1. PtCoO2(0001) grown on MgAl2Se4(0001): ML-r2SCAN+rVV10 (remark: this method failed a lab check) work of separation 1.57 J/m²
2. sodium(100) grown on rhombohedral barium titanate (11-20), fit 2: ML-r2SCAN+rVV10 (remark: this method failed a lab check) work of separation 0.86 J/m²
3. titanium nitride (100) grown on bismuth trifluoride (010): ML-r2SCAN+rVV10 (remark: this method failed a lab check) work of separation 1.18 J/m²
4. cubic germanium telluride (100) grown on Ca3PN(110): ML-r2SCAN+rVV10 (remark: this method failed a lab check) work of separation 0.87 J/m²
5. bismuth dioxide (111) grown on barium telluride (100): ML-r2SCAN+rVV10 (remark: this method failed a lab check) work of separation 1.18 J/m²
6. lanthanum indate (100) grown on silicon(111), fit 2: ML-r2SCAN+rVV10 (remark: this method failed a lab check) work of separation 2.32 J/m²
7. strontium metaniobate (011) grown on cubic zirconia(111), fit 2: ML-r2SCAN+rVV10 (remark: this method failed a lab check) work of separation 1.03 J/m²
8. F-43m InP(110) on Pmmn Cu3Ge(100): ML-r2SCAN+rVV10 (remark: this method failed a lab check) work of separation 1.46 J/m²
9. thorium oxysulfide (001) grown on iron monosilicide (100), fit 3: ML-r2SCAN+rVV10 (remark: this method failed a lab check) work of separation 1.60 J/m²
10. lithium fluoride (100) grown on tin dioxide (100): ML-r2SCAN+rVV10 (remark: this method failed a lab check) work of separation 0.61 J/m²
11. potassium chloride (100) grown on Ag2ZnSiS4(010): ML-r2SCAN+rVV10 (remark: this method failed a lab check) work of separation 0.27 J/m²
12. P42/nmc ZrO2(001) on C2/c ZrMo2O8(001): ML-r2SCAN+rVV10 (remark: this method failed a lab check) work of separation 2.21 J/m²